ML estimates for known or invented materials (not calculations)

Within an ML model of the study of adsorption in HSE06+D4 (starting from r²SCAN's structures), the trigonal Zr10Sn7(0001) surface (No. 162) is found to have a hydrogen adsorption energy E_ads at the HSE06-D4 level of -1.37 eV.

Within ML-RPBE, the orthorhombic Hf3TiC4(201) surface (No. 65) is found to have a RPBE-calculated oxygen adsorption energy ΔE_O* of 0.07 eV.

Within ML-RPBE, the hexagonal KAcTe2(10-10) surface (No. 194) is found to have an adsorption energy of CO calculated with the RPBE functional of -0.23 eV.

The (001) surface of Y8Sc3Zn2CuAu9 (C2/m) was studied in ML-RPBE, where its RPBE-calculated oxygen adsorption energy ΔE_O* equals -2.17 eV.

the monoclinic PuNbO4(001) surface (No. 12) was studied in ML-RPBE, where its RPBE-calculated hydrogen adsorption energy ΔE_H* equals 0.38 eV.

Within ML-RPBE, the rhombohedral EuTiFe5Ni2(0001) surface (No. 166) is found to have a RPBE-calculated hydrogen adsorption energy ΔE_H* of -0.51 eV.

Within ML-DFT (r2SCAN), the (110) surface of Pd2VAl (Fm-3m) is found to have an energy of hydrogen adsorption with the regularized-restored SCAN (r²SCAN) functional of -0.64 eV.

Within an ML model of the study of adsorption in HSE06 (starting from r²SCAN's structures), the orthorhombic Ca2HfTi2GeO7(100) surface (No. 63) is found to have a HCOO adsorption energy (HSE06) of -2.59 eV.

Within an ML model of the study of adsorption in HSE06+D4 (starting from r²SCAN's structures), the cubic ScMgRhPd(331) surface (No. 216) is found to have an oxygen adsorption energy E_ads at the HSE06-D4 level of -1.66 eV.

the tetragonal VZr4N5(310) surface (No. 87) was studied in an ML model of the study of adsorption in HSE06 (starting from r²SCAN's structures), where its CO adsorption energy (HSE06) equals -1.02 eV.

Within ML-RPBE, the cubic VTc2Ge(110) surface (No. 225) is found to have a RPBE-calculated nitrogen adsorption energy ΔE_N* of -1.22 eV.

Within ML-RPBE, the rhombohedral CaCo2Ga(01-15) surface (No. 166) is found to have an adsorption energy of CO calculated with the RPBE functional of -1.52 eV.

the monoclinic BaRh2In2(010) surface (No. 11) was studied in ML-BEEF-vdW, on RPBE's structures, where its H adsorption energy (BEEF-vdW) equals -0.51 eV.

Within ML-BEEF-vdW, on RPBE's structures, the (105) surface of Sc3Ti2V2S6 (I4/mmm) is found to have a H adsorption energy (BEEF-vdW) of -0.47 eV.

Within an ML model of the study of adsorption in HSE06 (starting from r²SCAN's structures), the orthorhombic Ta8Co4Ni3MoPd(100) surface (No. 38) is found to have a HSE06-calculated hydrogen adsorption energy ΔE_H of -1.04 eV.

The (101) facet of tetragonal FeTaO4 (iron orthotantalate) (No. 113) was studied in an ML model of the study of adsorption in HSE06+D4 (starting from r²SCAN's structures), where its E_ads of OH (HSE06+D4) equals 1.47 eV.